Approximate values from a learned model for possibly hypothetical materials.

Formula; Space group; Theory; Imaginary part of the dielectric constant due to interband transitions at 1 eV
Pt7Sn14Cu11La15; P4mm; ML-r²SCAN; 26
CsNi3Te8Pt6Au6; P4/nmm; ML-r²SCAN; 20
Al3Pt4Ca2Ge; P-4m2; ML-r²SCAN; 46
Ni3Pu; R-3m; ML-r²SCAN; 54
Sr2Si3Ga; Cm; ML-r²SCAN; 18
TaReGe; P-62m; ML-r²SCAN; 28
RuTh3; Pnma; ML-r²SCAN; 69
ZnNi2Sr2; P4/mbm; ML-r²SCAN; 27
ZnIr2V2; Immm; ML-r²SCAN; 37
Al3InPd12; P4/mmm; ML-r²SCAN; 21
Ga3ZnPt2; Pmc2_1; ML-r²SCAN; 27
In6Mg2Ge; P-3m1; ML-r²SCAN; 79
Mg23Zr6As; Fm-3m; ML-r²SCAN; 50
RhSn8Sc3; R3m; ML-r²SCAN; 51
In2ZnAu8; Immm; ML-r²SCAN; 38
Tb3HMg; Pm-3m; ML-r²SCAN; 26
PtLaSi2; Cmcm; ML-r²SCAN; 22
Ag6Zn3MnZr9Y2; Pm-3m; ML-r²SCAN; 39
W7Si3; R-3m; ML-r²SCAN; 36
FeCuSiRuRh; Cmcm; ML-r²SCAN; 33
ScZrHf; P4/mmm; ML-r²SCAN; 39
CoSc4Ge8; Pmm2; ML-r²SCAN; 34
Mo5Ir6V; Immm; ML-r²SCAN; 36
TaTi2C2; C2/c; ML-r²SCAN; 25
CuZn2Ti15Sc12; R3m; ML-r²SCAN; 42
CaInBi2; P4/mmm; ML-r2SCAN+rVV10; 43
AlRuLiSi; F-43m; ML-r²SCAN; 15
IrRuHfSc; F-43m; ML-r²SCAN; 45
Al5Ba2P2; P4/mmm; ML-r²SCAN; 20
RuSc4Ge3; P4/mmm; ML-r²SCAN; 33
Ru3IrZnMg12Ba2; Pmmm; ML-r²SCAN; 29
Pd4CuAg3; C2/m; ML-r²SCAN; 23